Cs<sub>4</sub>ZnUBi<sub>2</sub>Te<sub>2</sub> [No. 12]; ML-r²SCAN; direction-averaged phonon thermal conductivity of the isotopically pure crystal at 300 K from the Boltzmann transport equation with r2SCAN: 0.45 W/mK
interface of Ge with Si<sub>1−x</sub>Ge<sub>x</sub> (x = 0.84375), (001) orientation, at the in-plane lattice constant of GaAs<sub>0.1875</sub>P<sub>0.8125</sub>; ML-HSE06 + spin-orbit coupling (remark: this method failed a lab check); conduction band offset ΔE<sub>c</sub> (positive if lower in Ge): -0.09 eV
CaTe [No. 160], 300 K; ML-r²SCAN; lattice contribution to thermal conductivity in the isotopically pure limit: 5.4 W/mK
Ta3SBr6Cl [P3m1]; ML-HSE06; electronic contribution to the dielectric constant: 5.78
CeNCl [No. 129]; ML-r2SCAN+rVV10; electron band mass: 15.5 m0
Th3RuTe2 [C2/m], (10-1) surface; ML-r2SCAN+rVV10; surface formation energy: 0.94 J m⁻²
TiTaCu<sub>4</sub> [No. 12]; ML-r²SCAN; plasma frequency: 3.67 eV
ZnSn<sub>2</sub>Se<sub>4</sub> [No. 5]; ML-DD-r2SCANH with spin-orbit coupling; predicted band gap E<sub>g</sub>: 1.04 eV
Be<sub>4</sub>Cd<sub>5</sub>HgTe<sub>3</sub>Se<sub>7</sub> [No. 2], temperature: 300; ML-r2SCAN+rVV10; direction-averaged phonon thermal conductivity of the isotopically pure crystal at 300 K from the Boltzmann transport equation with r2SCAN: 1.57 W/mK
Ga<sub>2</sub>AsSb(001) with a CoGa overlayer; ML-r²SCAN; interface energy E<sub>int</sub>: 0.83 J m⁻²
amorphous bismuth-germanium-tellurium-selenium (43 at.% Bi, 24 at.% Ge, 7 at.% Te and 26 at.% Se); ML-HSE06 (remark: a learned potential made the glass); predicted band gap (tail states excluded): 1.44 eV
Hf3Pd on amorphous SiO2; ML-r²SCAN (remark: a learned potential made the glass; this method failed a lab check); EWF: 3.78 eV